ML estimates for real and hypothetical materials (not calculations):

With ML-r²SCAN+rVV10, we obtain for the HgGe2Bi2 (001) surface (space group C2/m, No. 12) an electron work function of 4.21 eV.
Calculations on the ZnCd3 (001) surface (space group Pmmn, No. 59) with ML-r2SCAN yield an electron work function of 4.05 eV.
Calculations on the (110) surface of Mg5RhPb (space group P4/mmm) with ML-r2SCAN yield an electron work function of 3.66 eV.
With ML-r²SCAN+rVV10, we obtain for the TiVSi4 (011) surface (space group F222, No. 22) an electron work function of 4.53 eV.
Calculations on the (201) surface of Hf3TiPd2 (space group P4mm) with ML-r2SCAN yield an electron work function of 3.92 eV.
Calculations on the Ca3Au14Bi (11-21) surface (space group P3m1, No. 156) with ML-PBEsol yield an electron work function of 4.35 eV.
Calculations on the Ti3Te4 (20-1) surface (space group C2/m, No. 12) with ML-r2SCAN yield an electron work function of 4.31 eV.
Calculations on the ZnFeCoSn (110) surface (space group Pm-3m, No. 221) with ML-r2SCAN yield an electron work function of 4.48 eV.